Within ML-r²SCAN, GePRu2 (space group P21/c, no. 14) is found to have a ΔEf of -0.48 eV/atom.
B3O6Sn (space group P2, no. 3) was studied in ML-r²SCAN, where its ΔEf equals -2.27 eV/atom.